Surrogate-model predictions

| Compound | Symmetry | Case | Theory | Remark | Result |
|---|---|---|---|---|---|
| 4H-SiC | P6_3mc, no. 186 | vanadium atom occupying a silicon lattice site adjacent to a bromine atom occupying a silicon lattice site | ML-HSE06 | - | binding energy (energy released on pairing) for Br_Si^{+1} + vanadium_Si^{-1} → (Br_Si–vanadium_Si)^{0} 0.83 eV |
| zinc-blende ZnSe | - | chlorine-calcium pair (ClSe–CaZn) | ML-HSE06 | - | binding energy (energy released on pairing) for neutral defects 0.3 eV |
| bixbyite Y2O3 | - | diffusion of interstitial sodium, charge state +1 | ML-predicted r²SCAN | - | migration barrier 1.42 eV |
| monoclinic Ga2O3 | - | selenium-magnesium pair (SeO–MgGa) | ML-HSE06 | - | binding energy (energy released on pairing) for Mg_Ga^{+1} + Se_O^{+4} → (Mg_Ga–Se_O)^{+5} 3.25 eV |
| InGaZnO4 | P2/m, no. 10 | tantalum-aluminum pair (TaGa–AlGa), an ordered alloy | ML-HSE06 | - | binding energy (energy released on pairing) for Al_Ga^{0} + Ta_Ga^{+2} → (Al_Ga–Ta_Ga)^{+2} 0.08 eV |
| wurtzite ZnO | P63mc | As on O's site next to interstitial vanadium (V, which isn't a vacancy) | ML-predicted HSE06 | shallow levels aren't counted | double donor level (+1/+2) above E_v 1.78 eV |
| HfO2 | Pca2_1, no. 29 | nitrogen-cobalt pair (N_i–Co_i) | estimated HSE06 | - | binding energy (energy released on pairing) for Co_i^{-3} + N_i^{-1} → (Co_i–N_i)^{-4} 0.29 eV |
| rutile SnO2 | - | diffusion of interstitial iodine, charge state -1 | ML-HSE06 | - | migration barrier 0.73 eV |
| bixbyite In2O3 | - | chlorine-molybdenum pair (Cl_i–Mo_In) | surrogate HSE06 | - | binding energy (energy released on pairing) for neutral defects 0.12 eV |
| sinoite (Si2N2O) | - | beryllium-aluminum pair (BeSi–AlSi) | estimated HSE06 | - | binding energy (energy released on pairing) for Al_Si^{-1} + Be_Si^{-1} → (Al_Si–Be_Si)^{-2} -0.23 eV |
| α-quartz SiO2 | P3_221, no. 154 | silicon-fluorine pair (Si_i–F_i) | ML-HSE06 | - | binding energy (energy released on pairing) for F_i^{-1} + Si_i^{-1} → (F_i–Si_i)^{-2} -0.32 eV |
| 2H-WSe2 | P63/mmc | As on Se's site next to Nb on W's site | ML-estimated HSE06 | - | binding energy (energy released on pairing) for As_Se^{-1} + Nb_W^{-1} → (As_Se–Nb_W)^{-2} -0.71 eV |
| tetragonal SnO | - | vacancy-assisted diffusion of substitutional tellurium on oxygen sites, charge state +2 | estimated r²SCAN | - | migration barrier 1.88 eV |
| θ-Al2O3 | - | vacancy-assisted diffusion of substitutional phosphorus on oxygen sites, charge state -1 | ML-r²SCAN | - | migration barrier 4.34 eV |
| cubic diamond (C) | - | nickel-barium pair (Ni_i–Ba_C) | ML-HSE06 | - | binding energy (energy released on pairing) for n-type limit, E_F = E_c 1.13 eV |
| Si | Fd-3m | Zr migration by the vacancy mechanism, diamond-cubic, on Si's site, paired with a vacancy of Si, charge -2 | ML-predicted r²SCAN | - | migration barrier 2.14 eV |
| monoclinic ZrO2 | P21/c | Ba on Zr's site next to Cl on O's site | estimated HSE06 | shallow levels aren't counted | transition level (-1/+1) above E_v 1.47 eV |
| LaAlO3 | R-3c | Zr migration by the interstitial mechanism, rhombohedral, charge +4 | ML-estimated HSE06 | - | migration barrier 2.92 eV |
| zinc-blende Si0.5Ge0.5 | F-43m, no. 216 | gallium-carbon pair (GaSi–CSi), an ordered alloy | ML-HSE06 | - | binding energy (energy released on pairing) for C_Si^{0} + Ga_Si^{-1} → (C_Si–Ga_Si)^{-1} 0.09 eV |
| zinc-blende GaP | - | nitrogen-potassium pair (NP–KGa) | estimated HSE06 | shallow levels aren't counted | acceptor ionization energy (-1/0) 0.61 eV |
| h-BN | - | manganese-vacancy pair (Mn_i–V_B) | ML-estimated HSE06 | shallow levels aren't counted | donor level (0/+1) above E_v 2.18 eV |
| sphalerite-type CdTe | - | fluorine-indium pair (F_i–In_Cd) | ML-estimated HSE06 | - | binding energy (energy released on pairing) for In_Cd^{+1} + F_i^{-1} → (In_Cd–F_i)^{0} 0.43 eV |
| rutile TiO2 | - | vacancy-assisted diffusion of substitutional yttrium on titanium sites, charge state -5 | ML-predicted r²SCAN | - | migration barrier 1.96 eV |
| La2O3 | P-3m1 | Br migration by the interstitial mechanism, hexagonal, charge +1 | ML-r²SCAN | - | migration barrier 1.17 eV |